Approximate values from a learned model (not first-principles results):

When TaRh3Ge3 [P63/mmc] is calculated with ML-r2SCAN, the predicted band gap Eg is 0.0 eV.
We ran ML-r2SCAN with HSE06 band edges on a film of VRh₃ on gallium antimonide (100) (remark: this method failed a lab check) and found that its Schottky barrier height for electrons is 0.5 eV.
We ran ML-r2SCAN on a film of YIn₃ on CdZnTe₂(110) and found that its interfacial energy is 0.0 J/m^2.
We ran ML-r2SCAN+rVV10 on silicon nitride (10-10) (P31c) grown on BST50(100) (I4mm) [perovskite (110)] (remark: this method failed a lab check) and found that its ideal work of separation (W_sep) is 2.9 J/m^2.
We ran ML-r2SCAN on CsCdP(100) surface [Cmcm] and found that its E_vac − E_VBM is 2.8 eV.
We ran ML-r2SCAN on Ti in Cu at 650 K and found that its grain-boundary segregation free energy ΔG_seg is -0.4 eV.
When RbScBeTeSe₅ [Cmcm] is calculated with ML-r2SCAN+rVV10, the me* is 0.4 m_e.
We ran ML-r2SCAN+rVV10 with HSE06 band edges on tungsten disilicide (110)/single-layer zirconium trisulfide (remark: this method failed a lab check) and found that its Schottky barrier height for electrons is 0.1 eV.
When the Bi₂GeO₅(100) (Cmc2₁)/tungsten diselenide (0001) (P6₃/mmc) interface is calculated with ML-r2SCAN+rVV10 with HSE06 band edges, the valence-band edge of Bi₂GeO₅ above that of WSe₂ is -2.5 eV.
We ran ML-r2SCAN on a crystalline ScTaC₂/a-Al₂O₃ stack, interfacial oxygen 7 nm⁻² (remark: a learned potential made the glass; this method failed a lab check) and found that its eWF is 4.2 eV.
When an interstitial hydrogen atom in InSe [R3m] (under the most favorable growth conditions for the defect) is calculated with ML-r2SCAN+rVV10 with HSE06 band edges (remark: further charges may be stable), the defect formation enthalpy with the Fermi energy at midgap is 1.7 eV.
When Sc36Co13Ga5 [C2/m] is calculated with ML-r2SCAN, the heat of formation is -0.3 eV/atom.